Estimates, from a fitted model

# ML-estimated average atomic volume [Å³]; ML-estimated melting point [K]
BaAs₆H₁₆N₄O₁₈ 11.18, 613
Rb₂B₂SCl₆ 27.3, 430
K₂MoZrGeO₈ 15.72, 1336
Ga₂H₆TeSBr₄ 21.9, 367
DyP₆H₅O₈ 13.60, 664
C₄CuF₄N₂O₄Re 14.95, 545
AlTiN3 (P21/c) 10.00, 1729
K5As2Pt 32.5, 1063